Estimated by a model fitted to DFT

A K interstitial defect paired with an Ag dopant on a Si site in 4H-SiC was studied in surrogate HSE06 hybrid DFT (remark: shallow levels aren't counted), where its charge-state transition level (+/0) referenced to the VBM equals 0.43 eV.

Within ML-estimated HSE06 hybrid DFT, a Fe interstitial defect paired with an Al dopant on a Hf site in baddeleyite-type HfO$_2$ (remark: shallow levels aren't counted) is found to have a charge-state transition level (0/-) referenced to the VBM of 4.03 eV.

Within estimated HSE06 hybrid DFT, B on Ga's site next to Te on N's site in wurtzite GaN in P63mc (remark: shallow levels aren't counted) is found to have a charge-state transition level (3+/2+) under the CBM of 3.11 eV.

Interstitial vanadium diffusion in monoclinic ZrO$_2$ in P2$_1$/c (q=+5) was studied in ML-r2SCAN meta-GGA, where its migration barrier equals 1.94 eV.

W migration by the vacancy mechanism in Al2O3 in C2/m (θ-phase, on Al's site, paired with a vacancy of Al, charge 0) was studied in ML-r2SCAN meta-GGA, where its migration barrier equals 3.04 eV.

Within surrogate HSE06 hybrid DFT, Pd on Ge's site next to Te on Ge's site in diamond-cubic Ge in Fd-3m is found to have an E$_b$ (isolated defects minus complex) for E$_F$ at the VBM of 0.58 eV.